Approximate values from a learned model for materials that may not exist (not simulated directly)

Calculations on KZnBr3 (P1) with ML-DFT-HSE06 yield a predicted bandgap of 4.82 eV.